Machine-learning estimates, not calculations

crystal & functional & work of separation [J/m²] \\
\hline
Pm-3m Ba3SnO(111) on P63/mmc Nb4AlC3(0001) & surrogate r2SCAN+rVV10 & 2.1 \\
Fm-3m ZrC(100) on P63/mcm Sc5Si3(0001) & surrogate r2SCAN+rVV10 & 2 \\